Rough figures, taken from calculations and perturbed at random

formula, space group, system, theory, remark, result
hexagonal gallium nitride, -, beryllium-beryllium pair (Be_{Ga}–Be_{i}), approximate HSE06, -, binding energy of the complex (isolated defects minus complex) for Fermi level at the conduction band minimum 1.75 eV
diamond cubic Si, Fd-3m, N on Si's site next to Sb on Si's site, approximate HSE06, -, binding energy of the complex (isolated defects minus complex) for neutral pair from neutral constituents 1.55 eV
theta-Al2O3, C2/m, N on O's site next to N on O's site, approximate HSE06, -, binding energy of the complex (isolated defects minus complex) for N_{O}^{+} + N_{O}^{+} → (N_{O}-N_{O})^{2+} 2.58 eV
HZO, No. 7, "yttrium-yttrium pair (Y_{Zr}–Y_{Zr}), ordered mixed crystal", approximate HSE06, -, binding energy of the complex (isolated defects minus complex) for Y_{Zr}^{-} + Y_{Zr}^{-} → (Y_{Zr}-Y_{Zr})^{2-} -0.16 eV
4H-silicon carbide, No. 186, aluminum-oxygen pair (Al_{Si}–O_{C}), approximate HSE06, -, binding energy of the complex (isolated defects minus complex) for Al_{Si}^{-} + O_{C}^{2+} → (Al_{Si}-O_{C})^{+} 1.89 eV
rhombohedral lanthanum aluminate, No. 167, hafnium-strontium pair (Hf_{Al}–Sr_{La}), approximate HSE06, -, binding energy of the complex (isolated defects minus complex) for Fermi level in the middle of the gap 0.36 eV
monoclinic hafnium oxide, No. 14, aluminum-titanium pair (Al_{Hf}–Ti_{Hf}), approximate HSE06, -, binding energy of the complex (isolated defects minus complex) for Al_{Hf}^{-} + Ti_{Hf}^{-} → (Al_{Hf}-Ti_{Hf})^{2-} -0.04 eV
2H-MoS2, P63/mmc, C on S's site next to Ta on Mo's site, approximate HSE06, -, binding energy of the complex (isolated defects minus complex) for C_{S}^{0} + Ta_{Mo}^{-} → (C_{S}-Ta_{Mo})^{-} -0.13 eV
diamond (carbon), -, sulfur-hydrogen pair (S_{C}–H_{i}), approximate HSE06, -, binding energy of the complex (isolated defects minus complex) for S_{C}^{+} + H_{i}^{0} → (S_{C}-H_{i})^{+} 2.74 eV
ZB gallium arsenide, -, carbon-tellurium pair (C_{As}–Te_{As}), approximate HSE06, -, binding energy of the complex (isolated defects minus complex) for C_{As}^{-} + Te_{As}^{+} → (C_{As}-Te_{As})^{0} 0.49 eV
alpha-quartz silica, -, oxygen-oxygen pair (O_{i}–O_{i}), approximate HSE06, -, binding energy of the complex (isolated defects minus complex) for Fermi level in the middle of the gap 1.78 eV
zircon-type hafnium silicate, -, yttrium-yttrium pair (Y_{Hf}–Y_{Hf}), approximate HSE06, -, binding energy of the complex (isolated defects minus complex) for Fermi level at the valence band maximum 0.11 eV
beta-Ga2O3, C2/m, Cl on O's site next to Si on Ga's site, approximate HSE06, -, binding energy of the complex (isolated defects minus complex) for Cl_{O}^{+} + Si_{Ga}^{+} → (Cl_{O}-Si_{Ga})^{2+} -1.14 eV
zinc-blende AlAs, F-43m, C on As's site next to O on As's site, approximate HSE06, -, binding energy of the complex (isolated defects minus complex) for C_{As}^{-} + O_{As}^{-} → (C_{As}-O_{As})^{2-} -0.07 eV
rutile tin dioxide, No. 136, nitrogen-niobium pair (N_{O}–Nb_{Sn}), approximate HSE06, N_O–Nb_Sn(+6) may not be converged; the host may rearrange around N_O–Nb_Sn(+6); N_O(+5) can rearrange into a lower defect; N_O(+5) may not be converged; the host may rearrange around N_O(+5), binding energy of the complex (isolated defects minus complex) for N_{O}^{5+} + Nb_{Sn}^{+} → (N_{O}-Nb_{Sn})^{6+} -0.02 eV
bixbyite scandium oxide, -, magnesium-vacancy pair (Mg_{Sc}–V_{O}), approximate HSE06, -, binding energy of the complex (isolated defects minus complex) for Fermi level in the middle of the gap 1.17 eV